Estimates, from a fitted model

# ML-estimated coefficient of thermal conductivity [W/(m K)]; ML-estimated melting point [kelvins]; ML-estimated Debye characteristic temperature [K]
CrIS (space group Pmmn) | 4.20, 1160, 220
Lu₄ScGa₃ | 7.5, 1519, 230
AgDyTe2 | 0.89, 1365, 180
Rb₃Si₂Sn₂BS₁₁ | 0.74, 915, 210
CaMgTe₀.₁C₁.₉O₆ | 4.47, 1323, 540
CaDy2O4 | 2.12, 2396, 410
Cs2GeTe3 | 0.60, 847, 110
CoSbSCl2 | 1.24, 743, 220
Ir₀.₂Gd₀.₈ | 2.65, 1418, 170
Ag₃.₈FeNa₀.₂O₃ | 1.31, 1062, 210
NiO₂ | 61, 1279, 470
Al₂P₅ | 6.0, 1307, 490
Ca3CuN2O | 3.84, 1608, 460
C₀.₉₂N₀.₀₈ | 68, 1777, 950
Hf₆HgSe₂ | 7.3, 2081, 220
Cd0.84Zn0.16Te | 2.33, 1290, 170